# ML estimates for materials that may not exist

ML-DFT (r2SCAN) gives IrRu2Ga3 (Cmmm) an elastic constant (C33) of 372 GPa. ML-r²SCAN+rVV10 gives Hg3(YO3)2 (R-3c) an elastic constant (C33) of 208 GPa. ML-DFT (r2SCAN) gives Ru2RhGe3 (P212121) an elastic constant (C33) of 296 GPa. ML-r²SCAN+rVV10 predicts that H27W2C23NO5 (P-1) has an elastic constant (C33) of 24 GPa. ML-DFT (r2SCAN) gives Au5GeAg4 (I4/mmm) an elastic constant (C33) of 137 GPa. ML-DFT (r2SCAN) predicts that MnNi5 (C2/m) has an elastic constant (C33) of 333 GPa. ML-DFT (r2SCAN) predicts that CaMgSi2B2Ir5 (C2/m) has an elastic constant (C33) of 333 GPa. ML-DFT (r2SCAN) predicts that NbWB2 (Amm2) has an elastic constant (C33) of 582 GPa.